ML-r2SCAN + spin-orbit coupling gives O9H13CuIr4S4 (P-1) a SOC-corrected r2SCAN band gap of 1.05 eV.

ML-r2SCAN + spin-orbit coupling predicts that ZnW$_2$O$_7$ (zinc tungsten oxide) (#4) has a SOC-corrected r2SCAN band gap of 2.93 eV.

ML-r2SCAN + spin-orbit coupling gives H4 I4 In1 N1 (#88) a SOC-corrected r2SCAN band gap of 2.51 eV.

ML-r2SCAN + spin-orbit coupling predicts that LiPaBr$_6$ (lithium protactinium bromide) (#5) has a SOC-corrected r2SCAN band gap of 2.00 eV.